{"compound": "Al(001) on a Ni2Si(101) substrate", "method": "ML-r²SCAN+rVV10", "remark": "this method failed a lab check", "ideal work of separation (W_sep) [J/m²]": 3.27}